Output of a DFT surrogate for materials that may not exist (not first-principles results)

Calculations on monoclinic La₂AlCrO₆ (P2₁/m) with ML-r2SCAN yield an effective mass of electrons of 1.42 m_0.
With ML-r2SCAN+rVV10, we obtain for Fe(ClO4)2·2H2O (C2/m) an effective mass of electrons of 19.4 m_0.
With ML-r2SCAN, we obtain for monoclinic Ac₂(SeO₄)₃ (C2/c) an effective mass of electrons of 0.65 m_0.
Calculations on monoclinic AsPO₄ (Pm) with ML-HSE06 with spin-orbit coupling where it matters, over all directions yield an effective mass of electrons of 1.16 m_0.
Calculations on orthorhombic Tl₂BaSnTe₄ (Ama2) with ML-r2SCAN+rVV10 yield an effective mass of electrons of 0.42 m_0.
With ML-r2SCAN+rVV10, we obtain for triclinic C₁₀H₁₂Cl₂CuN₄O₂ (P1̄) an effective mass of electrons of 20.3 m_0.
With ML-r2SCAN+rVV10, we obtain for triclinic C₉H₉N₃O₂S₂ (P1̄) an effective mass of electrons of 5.2 m_0.
With ML-r2SCAN, we obtain for SrGa2O4 (P4cc) an effective mass of electrons of 0.37 m_0.
Calculations on cubic K₂LiYH₆ (Fm3̄m) with ML-r2SCAN yield an effective mass of electrons of 0.63 m_0.
With ML-r2SCAN+rVV10, we obtain for tetragonal FrCs₃Ca₄I₄Cl₈ (P4/mmm) an effective mass of electrons of 0.51 m_0.
With ML-r2SCAN+rVV10, we obtain for RbLiUSeS2 (Cmcm) an effective mass of electrons of 5.4 m_0.
Calculations on melilite-type Sr₂ZnGe₂OS₆ with ML-r2SCAN yield an effective mass of electrons of 0.35 m_0.